Surrogate-model predictions

Pmn21 Cu2HgSiS4(110) on I41/amd ThSiO4(110); ML-predicted r2SCAN+rVV10; separation work 0.63 J/m²
NiSi2(110) on PtIn2(110); ML-predicted r2SCAN+rVV10; separation work 1.93 J/m²
Cu(100) on Re(10-10); ML-predicted r2SCAN+rVV10; separation work 3.97 J/m²
Fd-3m Si(100) on Pnma CaSnO3(010); ML-predicted r2SCAN+rVV10; separation work 1.97 J/m²
KI(110) on BaMgF4(010); ML-predicted r2SCAN+rVV10; separation work 0.35 J/m²
Fddd RuGa2(010) on P63/mmc Na3P(0001); ML-predicted r2SCAN+rVV10; separation work 1.28 J/m²
CaTiO3(010) on cubic LaAlO3(110); ML-predicted r2SCAN+rVV10; separation work 1.99 J/m²
Cu2ZnGeS4(110) on Bi2GeTe4(0001); ML-predicted r2SCAN+rVV10; separation work 0.31 J/m²
MoO2(−101) covered by La(001); ML-predicted r2SCAN+rVV10 (remark: this method has passed no lab check, and failed one on pairs that react); ideal work of separation (W_sep) 2.93 J/m²
TiB2(0001) on Mg2GeO4(111); ML-predicted r2SCAN+rVV10 (remark: this method failed a lab check: work of separation); separation work 5.12 J/m²
Nb3Au(100) on TaSb2(20-1); ML-predicted r2SCAN+rVV10; separation work 2.66 J/m²
Sc2C(0001) on Tl2PtCl6(111); ML-predicted r2SCAN+rVV10 (remark: this method failed a lab check: work of separation); separation work 3.51 J/m²
Co2B(110) on Sc2O2S(0001); ML-predicted r2SCAN+rVV10 (remark: this method failed a lab check: work of separation); separation work 1.66 J/m²
Nb3Ge(111) on Ru(0001); ML-predicted r2SCAN+rVV10; separation work 4.48 J/m²
Ti3AlC(100) on LuRh2(100); ML-predicted r2SCAN+rVV10; separation work 3.95 J/m²
Co3O4(100) on BiOCl(001); ML-predicted r2SCAN+rVV10; separation work 0.74 J/m²
V(110) on AlTaO4(010); ML-predicted r2SCAN+rVV10 (remark: this method failed a lab check: work of separation); separation work 2.35 J/m²
P63/mmc Ti2AlN(0001) on Pnma CoB(001); ML-predicted r2SCAN+rVV10; separation work 6.42 J/m²
ZrOS(100) on BeTe(110); ML-predicted r2SCAN+rVV10; separation work 1.09 J/m²
TiH2(112) on KMgF3(100); ML-predicted r2SCAN+rVV10 (remark: this method failed a lab check: work of separation); separation work 0.72 J/m²
SrHfO3(010) on monoclinic Al2O3(100); ML-predicted r2SCAN+rVV10; separation work 2.12 J/m²
TaC(100) on Ag2SiO3(001); ML-predicted r2SCAN+rVV10 (remark: this method failed a lab check: work of separation); separation work 1.82 J/m²
Ama2 Sr2GeSe4(010) on Ibam Ba2ZnSb2(010); ML-predicted r2SCAN+rVV10; separation work 0.59 J/m²
K2PtCl4(001) on RbCaF3(100); ML-predicted r2SCAN+rVV10; separation work 0.46 J/m²